# Output of a DFT surrogate for possibly hypothetical materials

According to ML-r2SCAN, C20H20N4O6S2 (#2) (300 K) has a lattice thermal conductivity without isotope scattering of 1.6 W/m-K.
According to an ML model of a learned potential, amorphous Ge–Si–As–Sb–Se (16 at.% Ge, 8 at.% Si, 9 at.% As, 46 at.% Sb and 21 at.% Se) has a density of 5.2 g/cm3.